# A fitted model's guesses (not simulated directly)

ML-r2SCANh run on MgCdS2 (P-4m2) finished: low-frequency dielectric constant = 7